In5O3 (I4/mcm, #140)
functional: ML-r²SCAN+rVV10
localised surface plasmon Q factor (−ε1/ε2) for 633 nm light: 0.0